Machine-learning estimates, not calculations

* hexagonal V2AlC (0001)/orthorhombic PdSi (101): surrogate r²SCAN+rVV10 W_sep 4.05 J/m2
* TiAl3-type NbGa3 (101)/L12 Ni3Si (110): surrogate r²SCAN+rVV10 W_sep 4.24 J/m2
* monoclinic CuAl (001)/NaCl-type InTe (100): surrogate r²SCAN+rVV10 W_sep 1.31 J/m2
* hexagonal Ta2GaC (0001)/trigonal Sb2Te (0001): surrogate r²SCAN+rVV10 W_sep 1.95 J/m2
* cubic Pd13Te3 (111)/trigonal TiS2 (0001): surrogate r²SCAN+rVV10 (remark: this method failed a lab check: work of separation) W_sep 1.46 J/m2
* P63/mcm Hf5Ge3(10-11) on Fm-3m Pb(111): surrogate r²SCAN+rVV10 W_sep 2 J/m2
* trigonal Ti6O (0001)/tetragonal CoSn2 (101): surrogate r²SCAN+rVV10 W_sep 3.36 J/m2
* hexagonal Tc (10-11)/tetragonal Bi2O2Se (112): surrogate r²SCAN+rVV10 (remark: this method failed a lab check: work of separation) W_sep 2.46 J/m2
* CuAu-type NbIr (101)/FeB-type TiB (101): surrogate r²SCAN+rVV10 W_sep 4.46 J/m2
* body-centered cubic Mo (110)/M-NdNbO4 (22-1): surrogate r²SCAN+rVV10 (remark: this method failed a lab check: work of separation) W_sep 1.82 J/m2
* rhombohedral MgPdF6 (11-20)/cubic NaF (100): surrogate r²SCAN+rVV10 W_sep 0.31 J/m2
* orthorhombic Ag2BaSnS4 (010)/trigonal Ge2As2Te5 (0001): surrogate r²SCAN+rVV10 W_sep 0.29 J/m2
* cubic ZrO2 (110)/trigonal Pr2O2S (0001): surrogate r²SCAN+rVV10 W_sep 1.6 J/m2
* P63/mmc La(0001) on R-3m RbHoSe2(10-11): surrogate r²SCAN+rVV10 (remark: this method failed a lab check: work of separation) W_sep 1.08 J/m2
* Sc (0001) in contact with Sr2TiO4 (001) (K2NiF4 type): surrogate r²SCAN+rVV10 (remark: this method failed a lab check: a work of adhesion's change between two substrates) W_sep 1.75 J/m2
* Fm-3m NaBr(100) on P41212 TeO2(101): surrogate r²SCAN+rVV10 W_sep 0.36 J/m2